A fitted model's guesses (not first-principles results):

ML-r2SCAN with HSE06 band edges run on osmium ditelluride (space group Pnnm), bromine atom occupying a tellurium lattice site (remark: further charges may be stable) finished: (+/0) level relative to the valence band maximum = 0.6 eV
ML-r2SCAN+U run on Mg2Nd2BaO7 (space group I4/mmm), neutral neodymium vacancy, neodymium-rich environment finished: formation energy E_f = 12.7 eV
ML-r2SCAN+rVV10 run on GaInTe3 (space group P6_1) finished: formation energy = -0.4 eV per atom
ML-r²SCAN run on Ti3Sb in contact with HfO2, with 2 interfacial O atoms per nm² (remark: a learned potential made the glass; this method failed a lab check) finished: effective gate work function φ_m,eff = 3.6 eV
ML-HSEsol run on In3LiSb2Te2 (space group P-4m2) finished: static k value = 12
ML-r²SCAN run on AuRu5Zr4 (space group P4/mmm) finished: bare plasma frequency ω_pl = 4.2 eV
ML-r²SCAN run on Al5Ag2Ta (space group Pmma) finished: formation energy = -0.1 eV per atom
ML-r²SCAN run on CuLa4LiO8 (space group Cmmm) finished: static k value = 33
ML-r2SCAN with HSE06's shift run on amorphous TaHfTiNbOx (Ta:Hf:Ti:Nb = 40:21:21:18) (remark: a learned potential made the glass; this method failed a lab check) finished: predicted Tauc gap energy E_T = 4.3 eV
ML-HSE06 run on Eu3P2S8 (0001) (space group R-3c), from the bulk band edges finished: ionization energy = 5.6 eV
ML-r2SCAN+rVV10 with HSE06 band edges run on V5GaF24 (space group P2_1/m), gallium vacancy (remark: further charges may be stable) finished: (+/0) level relative to the valence band maximum = 0.8 eV
ML-r²SCAN run on largely disordered MgV in contact with ZrO2 (remark: a learned potential made the glass) finished: work per unit area to separate the interface without relaxation = 3.0 J/m2